Estimates, from a fitted model

# ML-estimated energy gap [eV]; ML-estimated Debye characteristic temperature [K]; ML-estimated bulk modulus B [gigapascals]; ML-estimated shear modulus [GPa]
Rb₀.₂K₁.₈S is 2.5 234 21.3 9.9
Na₁.₈H₀.₂TeIrO₆ is 1.2 360 91 40.5
Mn₀.₇Fe₀.₃CuS₂ is 0.9 284 69 22.7
Rb1.6Li0.4BeF4 is 10.1 272 28.3 13.6
Ba₀.₀₅Eu₀.₉₅TlSe₂ is 1.1 159 40.9 19.0
Al₀.₂₁In₀.₇₉P is 1.9 330 74 36.2
AlSm₁₀Sb₃O₁₅ is 1.9 325 109 49.4
MgZrN1.94As0.06 is 2.4 665 172 130
Cs0.12K1.88Cd3Te4 is 2.2 137 20.1 9.3
SbTl3Se3 is 1.3 107 19.2 6.4
Cs₂RbNd₀.₀₈Ce₀.₉₂Cl₆ [No. 225] is 3.5 155 16.8 8.1
HoKO₄ is 4.6 316 59 26.1
TmRbTe2 [R-3m] is 2.4 175 30.5 18.6
Cu₆SnWSe₇.₂₅S₀.₇₅ is 1.1 217 52 21.0
Tl3Sb0.9Ge0.1Se4 is 1.2 116 21.6 7.7
CaRbCl₃ is 7.9 230 23.7 12.5